Estimates from a network trained on simulations for real and hypothetical materials:

compound & symmetry & functional & result \\
\hline
V$_6$AlMg$_{23}$PoGe$_2$ & Fm-3m, cubic & ML-r²SCAN, quasi-harmonic to first order & mean linear thermal expansion coefficient at 300 K from r2SCAN 17.0 ×10⁻⁶ K⁻¹ \\
NaSrCo & P-3m1 & ML-r²SCAN, quasi-harmonic to first order & mean linear thermal expansion coefficient at 300 K from r2SCAN 25.5 ×10⁻⁶ K⁻¹ \\
barium scandium hafnium oxide Ba$_3$Sc$_2$HfO$_8$ & P-43n, cubic & ML-r2SCAN meta-GGA & direction-averaged coefficient of linear thermal expansion (CLTE) at 300 K 9.2 ×10⁻⁶ K⁻¹ \\
Fe2CuGe & F-43m & ML-r²SCAN, quasi-harmonic to first order & mean linear thermal expansion coefficient at 300 K from r2SCAN 16.5 ×10⁻⁶ K⁻¹ \\
Al$_7$Nb$_2$Sb$_7$O$_{33}$ & Cmmm, orthorhombic & ML-r²SCAN, quasi-harmonic to first order & mean linear thermal expansion coefficient at 300 K from r2SCAN 4.4 ×10⁻⁶ K⁻¹ \\
Ba$_2$PoO & P4/nmm, tetragonal & ML-r²SCAN, quasi-harmonic to first order & mean linear thermal expansion coefficient at 300 K from r2SCAN 15.4 ×10⁻⁶ K⁻¹ \\
lanthanum holmium thulium oxide LaHoTm$_{12}$O$_{16}$ & P4/mmm, tetragonal & ML-r²SCAN, quasi-harmonic to first order & mean linear thermal expansion coefficient at 300 K from r2SCAN 8.3 ×10⁻⁶ K⁻¹ \\
Hf$_7$ZrMn$_8$Ru$_{16}$ intermetallic & P-1, triclinic & ML-r²SCAN, quasi-harmonic to first order & mean linear thermal expansion coefficient at 300 K from r2SCAN 7.6 ×10⁻⁶ K⁻¹ \\
Cu$_3$Ga$_9$ZnTi$_3$O$_{24}$ & P2$_1$/c, monoclinic & ML-r²SCAN, quasi-harmonic to first order & mean linear thermal expansion coefficient at 300 K from r2SCAN 6.4 ×10⁻⁶ K⁻¹ \\
Sc$_6$PdSn$_2$ intermetallic & P-62m, hexagonal & ML-r2SCAN meta-GGA & direction-averaged coefficient of linear thermal expansion (CLTE) at 300 K 11.7 ×10⁻⁶ K⁻¹ \\
titanium tantalum aluminum boride TiTa$_2$AlB$_4$ & R-3m, rhombohedral & ML-r²SCAN, quasi-harmonic to first order & mean linear thermal expansion coefficient at 300 K from r2SCAN 6.0 ×10⁻⁶ K⁻¹ \\
nickel boride Ni$_2$B & I4/mcm, tetragonal & ML-r²SCAN, quasi-harmonic to first order & mean linear thermal expansion coefficient at 300 K from r2SCAN 10.0 ×10⁻⁶ K⁻¹ \\